Output of a DFT surrogate for possibly hypothetical materials.

ML-HSE06 run on MgIn2S4 in Fddd, S vacancy (remark: further charges may be stable) finished: transition level above valence band (0/-1) = 2.9 eV
an ML model of a dielectric-dependent hybrid+SOC run on interface of β-Al1.25Ga0.75O3 with β-Al0.75Ga1.25O3, strained to β-Al0.25In0.25Ga1.5O3 (001) (remark: this method failed a lab check) finished: electron barrier from the first layer into the second = -0.5 eV